Machine-learning estimates, not calculations

formula; symmetry; system; theory; result
ZnSe; F-43m; -1 state of Sb substituting Zn and migrating via a Zn vacancy, zinc-blende; ML-predicted r2SCAN; migration enthalpy 1.56 eV
Al2O3; -; interstitially diffusing I, q = -1, θ-phase; ML-estimated r2SCAN; migration barrier 1 eV
zinc-blende boron monoarsenide; -; interstitial vanadium diffusion, q = 0; estimated DFT-r2SCAN; migration barrier 2.54 eV
ZnO; P63mc; +1 state of interstitially diffusing Ni, wurtzite; surrogate r2SCAN; long-range migration barrier 0.48 eV
Ga2O3; -; Re(i), q = +1, β-phase; surrogate r2SCAN; hopping barrier for long-range diffusion 1.51 eV
fcc Rh; -; Ge_Rh bound to a nearest-neighbour Rh vacancy; surrogate r2SCAN; activation energy for migration 1.58 eV
W; Im-3m; F_W with a neighbouring V_W, bcc; ML-estimated r2SCAN; rate-limiting migration barrier 1.51 eV
rutile SnO2; -; H(i) carrying total charge -1; surrogate r2SCAN; activation energy for migration 0.8 eV
InP; -; Pd_i, q = +1, zinc-blende; ML-HSE06; activation energy for migration 0.49 eV
C; Fd-3m; Si migration by the interstitial mechanism, diamond-cubic, charge -2; estimated r2SCAN; migration barrier 4.21 eV
ZrSiO4; -; C(i) carrying total charge +4, zircon-type; estimated r2SCAN; kinetic barrier to long-range diffusion 1.78 eV
ZnTe; F-43m; interstitial bismuth diffusion, zinc-blende, charge +3; surrogate r2SCAN; migration enthalpy 1.31 eV
AlN; P63mc; interstitial Mn atoms in charge state +2, wurtzite; estimated r2SCAN; migration enthalpy 1.97 eV
CdTe; -; W atom at an interstitial site, q = +4, zinc-blende; surrogate r2SCAN; migration barrier 1.42 eV
ZrO2; -; Sn interstitial [+4], tetragonal; ML-estimated HSE06; migration barrier 2.26 eV
bixbyite Sc2O3; -; B on interstitial sites in the +1 charge state; ML-HSE06; hopping barrier for long-range diffusion 1.54 eV
4H-SiC; -; -1 state of vacancy-mediated As_C (V_C partner); ML-HSE06; migration enthalpy 4.06 eV
wurtzite GaN; -; +3 state of vacancy-assisted P on N sites (with V_N); estimated HSE06; diffusion barrier 3.2 eV
TiO2; I41/amd; P on interstitial sites, q = +1, anatase; ML-estimated r2SCAN; migration barrier 1.52 eV
Si3N4; P63/m; Ta migration by the interstitial mechanism, β-phase, charge +3; ML-r2SCAN; energy barrier for diffusion (excluding formation) 0.92 eV
InGaAs2; -; Si_i, q = -2, ordered zinc-blende; ML-predicted r2SCAN; diffusion barrier 0.79 eV
Si; Fd-3m; vacancy-mediated H diffusion, diamond-cubic, on Si's site, paired with a vacancy of Si, charge +1; ML-predicted r2SCAN; kinetic barrier to long-range diffusion 1.56 eV
LaAlO3; -; Nb in interstitial configuration [+1], rhombohedral; ML-r2SCAN; activation energy for migration 1.69 eV
GaP; -; Hf interstitial carrying total charge +4, zinc-blende; ML-r2SCAN; hopping barrier for long-range diffusion 2.34 eV
α-quartz SiO2; -; diffusion of interstitial vanadium, q=+1; ML-predicted DFT-HSE06; migration barrier 0.64 eV
Y2O3; Ia-3; Se_int [0], bixbyite; ML-r2SCAN; diffusion barrier 1.25 eV
La2O3; P-3m1; migration of interstitial tantalum, hexagonal, charge 0; estimated r2SCAN; migration barrier 1.28 eV
Si2N2O; Cmc21; Co migration by the interstitial mechanism, orthorhombic, charge +3; ML-predicted r2SCAN; activation energy for migration 0.69 eV
GeO2; P3121; interstitial Ba diffusion, α-quartz, charge +2; surrogate r2SCAN; rate-limiting migration barrier 0.41 eV
WS2; -; +1 state of Br in interstitial configuration, bulk 2H; ML-estimated r2SCAN; kinetic barrier to long-range diffusion 0.73 eV
HfSiO4; -; Ar(i) with charge -2, zircon-type; ML-predicted r2SCAN; hopping barrier for long-range diffusion 0.58 eV
BeO; P63mc; molybdenum migration by the interstitial mechanism, wurtzite, charge +2; ML-predicted HSE06; migration barrier 2.07 eV